Calculated results with some random noise added

Task: estimate the approximate HSE06 result for Sc substituting for Hf next to an extra, interstitial H atom in monoclinic HfO2 (P21/c).
Answer: ε(+1/0) referenced to the valence band edge 0.8 eV